Estimated by a model fitted to DFT

compound, theory, remark, result
P-3m1 PtSe2(0001) deposited on Pm-3m ThTe(110), ML-predicted r²SCAN+rVV10, -, work of interfacial separation 1.35 J m-2
Cmcm YGe3(001) deposited on R-3m MoB2(10-11), ML-predicted r²SCAN+rVV10, -, work of interfacial separation 3.29 J m-2
Fm-3m Al(100) on Pca21 CoAsS(010), ML-predicted r²SCAN+rVV10, this method failed a lab check: work of separation, work of interfacial separation 1.56 J m-2
Fd-3m LaPt2(111) deposited on P21/c Pd7Se2(100), ML-predicted r²SCAN+rVV10, -, work of interfacial separation 3.56 J m-2
Pm-3m YZn(100) deposited on Fm-3m LiF(100), ML-predicted r²SCAN+rVV10, this method failed a lab check: work of separation, work of interfacial separation 0.43 J m-2
Fd-3m YIr2(111) deposited on Pm-3m NdCd(100), ML-predicted r²SCAN+rVV10, -, work of interfacial separation 3.46 J m-2
C2/m TaAs2(20-1) deposited on P6/mmm ThNi2(0001), ML-predicted r²SCAN+rVV10, -, work of interfacial separation 3.29 J m-2
F-43m BeTe(100) on I-42m Ag2ZnSnS4(001), ML-predicted r²SCAN+rVV10, -, work of interfacial separation 1.6 J m-2
Pd(111)/Sn-terminated CaSnO3(010), ML-predicted r²SCAN+rVV10, this method failed a lab check: a work of adhesion's change between two substrates, work of separation (WoS) 1.92 J m-2
Pbcn FeAl3Si2(001) deposited on P42/mnm FeGa3(101), ML-predicted r²SCAN+rVV10, this method failed a lab check: work of separation, work of interfacial separation 2.76 J m-2
P6422 TaSi2(10-10) on Fm-3m Ag(110), ML-predicted r²SCAN+rVV10, -, work of interfacial separation 2.21 J m-2
Pnma TiSi(001) deposited on P-6m2 MoC(10-11), ML-predicted r²SCAN+rVV10, -, work of interfacial separation 3.67 J m-2